Crystal & Space group & Method & Elastic tensor component C$_{11}$ [GPa] \\
\hline
Ba$_2$HfAs$_3$ & Cmcm & ML-r2SCAN+rVV10 & 82 \\
SrCaSn$_2$O$_6$ & Pmc2$_1$ & ML-r2SCAN & 283 \\